Rough figures, taken from calculations and perturbed at random.

Within approximate DFT-r2SCAN, the top of the highest hop in which the guest moves for Zr migration by the vacancy mechanism in Cu (Fm-3m, fcc, on Cu's site, paired with a vacancy of Cu) comes to about 0.37 eV.
Approximate DFT-r2SCAN predicts the lowest energy found relative to the nearest pair (charge +2, 5.13 Å apart) for Zr on In's site next to Zr on In's site in bixbyite In2O3 (Ia-3) to be -0.23 eV.
According to approximate r²SCAN (VASP, relaxed), the shift of the electron barrier for P substituting for Si in atomic plane 3 of the interface between amorphous Ti0.50(Si,Ge)0.50 and Si0.5Ge0.5 (site 1, coordinated by 3 Ge and 1 Si, sample 4) equals -0.29 eV.
We report the approximate r²SCAN+rVV10 with HSE06 band edges electron barrier from the lower sheet into the upper for WTeS on PtSeS as 0.36 eV.
Within the approximate DFT-HSE06 approximation, the energy relative to the main interface site (as an interstitial, in the interface) for Cl as an interstitial at the interface of Al0.5Ga0.5As on GaAs(001) (1.56×10¹⁴ per cm²) takes the value -0.03 eV.
This section concerns a Mg–Cu defect pair (Mg_Si–Cu_i) in alpha-quartz SiO2 (P3_221) (remark: the host may rearrange around Mg_Si–Cu_i(-3); Mg_Si–Cu_i(-3) may not be converged; Mg_Si–Cu_i can rearrange into a lower defect), whose metastable transition level below conduction band (-2/-3) in approximate DFT-HSE06 is 0.68 eV.
Within approximate DFT-r2SCAN, the segregation energy at the deepest site for Na in Mo at 550 K comes to -1.14 eV.
Approximate DFT-r2SCAN vacancy formation energy for diffusion of Ta-site Zn via Ta vacancies in bcc Ta (Im-3m): 2.88 eV.
As for a Si–Li defect pair (Si_Ge–Li_i) in diamond-cubic Ge, the binding energy (positive if they attract) (between neutral defects) with approximate DFT-HSE06 comes out at about -0.3 eV.
The entry for a Σ9(221) Rh grain boundary with B segregated to interstitial site 1, O to site 2 and S to site 3 records the approximate DFT-r2SCAN segregation energy per defect as about -0.83 eV.
For the unrelaxed work of separation for AlTa on amorphous Al2O3 (remark: a learned potential made the glass), the approximate DFT-r2SCAN value is 1.79 J/m².
Going by approximate DFT-HSE06, the binding energy (positive if they attract) (In_Si(-1) + Pt_Si(0) → In_Si–Pt_Si(-1)) for In on Si's site next to Pt on Si's site in diamond cubic Si (Fd-3m) should be 0.75 eV.
Result for In in place of Ge or Si at the interface of Ge on Si0.25Ge0.75(001) (1.59×10¹⁴ per cm²) (remark: the alloy is an ordered stand-in), approximate DFT-r2SCAN level, energy relative to the main interface site (in place of Ge, in the third atomic layer of Si0.25Ge0.75): about 0.14 eV.
